Machine-learning estimates, not calculations

## Pm-3m ZrRh3(111) on P63/mmc AuSn(0001)
ML-r2SCAN+rVV10 results
work of separation: 3.17 J/m²

## YCu5(10-10)/BaPd(111)
ML-r2SCAN+rVV10 results
work of separation: 2.04 J/m²